Estimated by a model fitted to DFT

surrogate DFT (r2SCAN) predicts that vanadium migration by the interstitial mechanism in SiC (P63mc) (4H, charge 0) has a migration barrier of 2.68 eV. ML-estimated hybrid DFT (HSE06) gives As on Al's site next to S on O's site in alpha-Al2O3 (R-3c) (remark: shallow levels aren't counted) a transition level above valence band (+2/+1) of 3.88 eV. ML-predicted hybrid DFT (HSE06) predicts that the H-Mn pair (H_i–Mn_i) in beta-Ga2O3 has a binding energy (positive if they attract) (between neutral defects) of 0.23 eV. estimated hybrid DFT (HSE06) gives Mn on Ga's site next to Zn on Ga's site in wurtzite GaN (P63mc) (remark: shallow levels aren't counted) a transition level above valence band (+1/0) of 0.86 eV. ML-hybrid DFT (HSE06) gives diffusion of the Fe_Ga-V_Ga complex in zinc-blende GaAs (F-43m) (charge state -5) a migration barrier of 1.95 eV. ML-hybrid DFT (HSE06) predicts that the Li-O pair (Li_i–O_i) in monoclinic HfO2 (remark: shallow levels aren't counted) has a transition level above valence band (+2/+1) of 0.6 eV. ML-predicted DFT (r2SCAN) gives diffusion of the O_Ni-V_Ni complex in fluorite-type NiSi2 (Fm-3m) a migration barrier of 3.02 eV. ML-predicted hybrid DFT (HSE06) predicts that the Pd-Sn pair (PdSi–SnSi) in Si-I has a binding energy (positive if they attract) (Pd_Si(+2) + Sn_Si(0) → Pd_Si–Sn_Si(+2)) of 0.24 eV.